Estimated by a model fitted to DFT

ML-r²SCAN+rVV10 gives MgAl$_{2}$C$_{2}$ (0001)/CaMg$_{2}$As$_{2}$ (0001) a work of separation of 0.81 J/m².
ML-r²SCAN+rVV10 predicts that Ca$_{3}$BiN (110)/ScAlO$_{3}$ (100) has a work of separation of 1.3 J/m².
ML-r²SCAN+rVV10 predicts that Bi$_{2}$Ir$_{2}$O$_{7}$ (110)/Ti$_{3}$AlC (110) has a work of separation of 5.87 J/m².
ML-r²SCAN+rVV10 gives LuRh$_{2}$ (111)/tetragonal HfO$_{2}$ (100) (remark: this method failed a lab check: work of separation) a work of separation of 2.13 J/m².
ML-r²SCAN+rVV10 gives Co$_{2}$MnSi (111)/Cu (110) a work of separation of 3.84 J/m².
ML-r²SCAN+rVV10 predicts that PdSi (101)/CdO (100) (remark: this method failed a lab check: work of separation) has a work of separation of 1.44 J/m².
ML-r²SCAN+rVV10 gives the Cd (0001)/AlF$_{3}$ (11$\bar{2}$0) interface (remark: this method failed a lab check: a work of adhesion's change between two substrates) a work of separation of 0.25 J/m².
ML-r²SCAN+rVV10 predicts that P4/mmm FePd(001) on C2/m TaAs2(10-1) has a work of separation of 2.76 J/m².
ML-r²SCAN+rVV10 predicts that Pnma Ir2Si(001) on P4/mmm MnIr(112) has a work of separation of 5.3 J/m².
ML-r²SCAN+rVV10 gives R-3m Bi2Te3(0001) on C2/c ZrMo2O8(20-1) a work of separation of 0.33 J/m².
ML-r²SCAN+rVV10 predicts that P21/m Bi2In4S9(100) on Fm-3m MnS(100) has a work of separation of 0.44 J/m².
ML-r²SCAN+rVV10 gives TbHg (110)/MoGe$_{2}$ (001) a work of separation of 2.75 J/m².